Surrogate-model predictions

{"formula": "tetragonal CoPt (001)/tetragonal Nb4O5 (101) junction", "xc": "estimated r2SCAN+rVV10", "work of separation [J/m²]": 2.67}
{"formula": "P63/mmc Be(10-11) on Fd-3m PrPt2(111)", "xc": "estimated r2SCAN+rVV10", "work of separation [J/m²]": 3.09}
{"formula": "F-43m InP(110) on I4/mcm BaTe2(101)", "xc": "estimated r2SCAN+rVV10", "work of separation [J/m²]": 0.85}
{"formula": "I41/amd YSi2(103) on Cmc21 Ca3Ti2O7(100)", "xc": "estimated r2SCAN+rVV10", "remark": "this method failed a lab check: work of separation", "work of separation [J/m²]": 0.87}